Machine-learning estimates, not calculations

monoclinic HfO2 (space group P21/c), Mo on Hf's site next to S on O's site by surrogate HSE06 (remark: shallow levels aren't counted) → E(2−/3−) - E_VBM 5.37 eV